Estimates, from a fitted model

The ML-estimated electron affinity of OH6NPtCl3 takes the value 4.70 electron-volts.